| formula | symmetry | theory | result |
|---|---|---|---|
| Cu₂MnN₂ | R3̄m, rhombohedral | ML-r2SCAN, quasi-harmonic to first order | α_V/3 at 300 K (r2SCAN) 12.3 ppm/°C |
| Fe₂Sc₁₅Si₁₅ | P2/c, monoclinic | ML-r2SCAN, quasi-harmonic to first order | α_V/3 at 300 K (r2SCAN) 10.0 ppm/°C |
| As₂Cs₃In₂Se₈Y₃ | R3m, rhombohedral | ML-r2SCAN meta-GGA | average linear thermal expansivity at T = 300 K 14.7 ppm/°C |
| C₁₂N₂S₁₅ | R32, rhombohedral | ML-r2SCAN, quasi-harmonic to first order | α_V/3 at 300 K (r2SCAN) 22.5 ppm/°C |
| Cr₃Pd₈Rh₅Ta₃Ti₃ | C2/m, monoclinic | ML-r2SCAN meta-GGA | average linear thermal expansivity at T = 300 K 9.4 ppm/°C |
| Al₄CuGe₂Li₂Pt | I4/mmm, tetragonal | ML-r2SCAN, quasi-harmonic to first order | α_V/3 at 300 K (r2SCAN) 15.4 ppm/°C |
| AlRhRuSc | F4̄3m, cubic | ML-r2SCAN, quasi-harmonic to first order | α_V/3 at 300 K (r2SCAN) 8.6 ppm/°C |
| CsErTe₃Zn | Cmcm, orthorhombic | ML-r2SCAN+rVV10, quasi-harmonic to first order | α_V/3 at 300 K (r2SCAN) 20.0 ppm/°C |
| B₂La₂MnRh₅ | P4/mbm, tetragonal | ML-r2SCAN, quasi-harmonic to first order | α_V/3 at 300 K (r2SCAN) 10.8 ppm/°C |
| Ir₇Si₁₇ | Fm3̄m, cubic | ML-r2SCAN, quasi-harmonic to first order | α_V/3 at 300 K (r2SCAN) 6.6 ppm/°C |
| Ti4Pd3Al2 | C2/m | ML-r2SCAN, quasi-harmonic to first order | α_V/3 at 300 K (r2SCAN) 10.4 ppm/°C |
| Fe5Co4Si | Cm | ML-r2SCAN, quasi-harmonic to first order | α_V/3 at 300 K (r2SCAN) 9.2 ppm/°C |
| NbVGaC | P-3m1 | ML-r2SCAN, quasi-harmonic to first order | α_V/3 at 300 K (r2SCAN) 7.2 ppm/°C |
| Fe₅O₄S | P6₃/mmc, hexagonal | ML-r2SCAN, quasi-harmonic to first order | α_V/3 at 300 K (r2SCAN) 12.7 ppm/°C |
| CHfMg₂N₄ | P4̄m2, tetragonal | ML-r2SCAN+rVV10, quasi-harmonic to first order | α_V/3 at 300 K (r2SCAN) 4.3 ppm/°C |
| Co₂PtSb₂Sn | P6₃/mmc, hexagonal | ML-r2SCAN, quasi-harmonic to first order | α_V/3 at 300 K (r2SCAN) 11.5 ppm/°C |